Surrogate-model predictions

crystal  functional  remark  work of separation [J m⁻²]
monoclinic MoTe2 (001)/cubic ZrO2 (111)  estimated r2SCAN+rVV10  this method failed a lab check: work of separation  0.43
TiRu (100)/cubic CdS (100)  estimated r2SCAN+rVV10  this method failed a lab check: work of separation  2.73
Ta2B (101)/Pt3Si (10-1)  estimated r2SCAN+rVV10  -  5.49
Si (100)/TmN (100)  estimated r2SCAN+rVV10  -  1.61
RhSi (110)/ZrOS (110)  estimated r2SCAN+rVV10  this method failed a lab check: work of separation  1.29
Zr (0001)/TaN-terminated TaN (11−21) (ε-TaN type)  estimated r2SCAN+rVV10  this method has passed no lab check, and failed one on pairs that react  4.19
PtSb (10-10)/V3S (110)  estimated r2SCAN+rVV10  -  1.87
SmRh (100)/Ag3Sn (001)  estimated r2SCAN+rVV10  -  2.82
Mg (0001)/CsPbCl3 (100)  estimated r2SCAN+rVV10  this method failed a lab check: work of separation  0.36
ZrRh3 (100)/PaAs2 (001)  estimated r2SCAN+rVV10  -  4.48
Pa-3 PdSb2(100) on P4/nmm NaMgAs(001)  estimated r2SCAN+rVV10  this method failed a lab check: work of separation  0.49
AgMg (110)/scheelite-type BaWO4 (101)  estimated r2SCAN+rVV10  this method failed a lab check: a work of adhesion's change between two substrates  0.47
Ga(010) on Pd-ended PdCoO2(0001) (delafossite structure)  estimated r2SCAN+rVV10  this method has passed no lab check, and failed one on pairs that react  4.11
P6/mmm LaCu2(0001) on Cmce Ga(111)  estimated r2SCAN+rVV10  -  2.49
t-HfO2 (001)/Ge4As2Te7 (0001)  estimated r2SCAN+rVV10  -  0.35
Imm2 Cu2SnTe3(121) on P212121 BaGeO3(001)  estimated r2SCAN+rVV10  this method failed a lab check: work of separation  0.59
C2/c Ba2ZnO3(001) on Pbca PdSe2(001)  estimated r2SCAN+rVV10  -  0.69
Pm-3m HfIr3(100) on Pnma Co2Si(101)  estimated r2SCAN+rVV10  -  5.15
Zr3AlN (021)/Ba2NF (0001)  estimated r2SCAN+rVV10  this method failed a lab check: work of separation  1.37
hexagonal YSi2 (11-20)/CaCrO4 (100)  estimated r2SCAN+rVV10  this method failed a lab check: work of separation  1.1
PdAs2 (100)/Nb (110)  estimated r2SCAN+rVV10  -  3.53
CuSe2 (010)/Cu2HgGeS4 (110)  estimated r2SCAN+rVV10  this method failed a lab check: work of separation  0.61
NiMnSb (100)/Na2PtO2 (010)  estimated r2SCAN+rVV10  this method failed a lab check: work of separation  1.43
V3Sb (110)/Rh (111)  estimated r2SCAN+rVV10  -  6.03